According to ML-r2SCAN with HSE06 band edges, Pm on Mg's site in MgSiO3 (space group C2/c) (remark: further charges may be stable; 4f levels left out) has a (+/0) donor level below the conduction band of 0.61 eV.
At the ML-r2SCAN+rVV10 level, BaHf6GaAsO15 (space group Pmc21) shows a predicted volumetric deformation potential of the energy gap of 0.11 eV.